Neural-network predictions for possibly hypothetical materials

When amorphous Al$_{77}$N$_{20}$B$_3$ (mass density 2.488 g cm⁻³) is calculated with ML-r2SCAN+rVV10 (remark: a learned potential made the glass), the Young's modulus is 138 GPa.